A machine-learned model estimated all of the following values to approximate the stated functional; they are not calculations or measurements. Some random noise has been added.

For the Ti$_{2}$Pd (relaxed from COD 1522585)/germanium(111) interface with an extra molybdenum atom between lattice sites (remark: an idealized interface), the ML-r²SCAN interface segregation energy (lowest-energy interface site minus semiconductor bulk site) is -2.8 eV.
According to ML-r²SCAN, the segregation energy (energy change on moving the dopant from inside the semiconductor to its most stable interface site) for interstitial oxygen at the buried interface of lutetium-covered silicon(110) (remark: an idealized interface) equals -1.8 eV.
Within ML-r²SCAN, the segregation energy per atom (most stable interface position minus a position inside the semiconductor) for the Ti_i defect placed at the hafnium (hcp)-on-silicon(001) interface (remark: an idealized interface) comes to -1.5 eV.
The ML-r²SCAN result for the interfacial segregation energy of an extra hafnium atom between lattice sites in the interfacial region of C$_{49}$-TiSi$_{2}$/SiGe(001) (remark: an idealized interface) is about -2.5 eV.
The ML-r²SCAN prediction for the dopant segregation energy (positive if the dopant prefers the semiconductor interior to every interface site) of bismuth substituting for Si at the junction of VRh$_{3}$ and silicon(111) (remark: an idealized interface) is about -1.3 eV.
The segregation energy per atom (most stable interface position minus a position inside the semiconductor) obtained with ML-r²SCAN for the TiNiGa (relaxed from COD 1522447)/germanium(110) heterointerface hosting one sulfur atom in an interstitial position (remark: an idealized interface) is -2.9 eV.
The ML-r²SCAN value of the best-site segregation energy (interface minus semiconductor interior) for an interface between chromium and silicon(111) containing boron on a host lattice site (remark: an idealized interface) is about -0.6 eV.
Evaluating the segregation energy (best interface site versus semiconductor bulk, negative values favour pile-up) for substitutional sulfur at the buried interface of tantalum diboride (AlB2 type)-covered silicon(110) (remark: an idealized interface) with ML-r²SCAN gives -3.09 eV.
In the case of an interstitial scandium atom at the interface of silicon(110) with an overlayer of erbium (hcp) (remark: an idealized interface), the interface segregation energy from ML-r²SCAN is -3.0 eV.
For a substitutional boron atom at the boundary between germanium(111) and a film of gold (remark: an idealized interface), ML-r²SCAN gives the best-site segregation energy (interface minus semiconductor interior) as -0.2 eV.
